ML estimates:

film of Ni(111) on CaF<sub>2</sub>(111); ML-r2SCAN+rVV10 with HSE06 band edges; Schottky barrier to the conduction band 3.82 eV
Mg(0001) on YAlO3(100) (orthorhombic perovskite structure); ML-r2SCAN+rVV10 with HSE06 band edges; Schottky barrier to the conduction band 2.41 eV
Rh(111) on MgTiO3(10−14) (ilmenite structure); ML-r2SCAN+rVV10 with HSE06 band edges; Schottky barrier to the conduction band 1.54 eV
film of CuZn(110) on ZnF<sub>2</sub>(100); ML-r2SCAN+rVV10 with HSE06 band edges; Schottky barrier to the conduction band 1.31 eV